Approximate values from a learned model for real and hypothetical materials:

formula; symmetry; functional; reflectance at 450 nm [%]
Mn4Al5Si2Ir3Pd3; No. 189; ML-r²SCAN; 46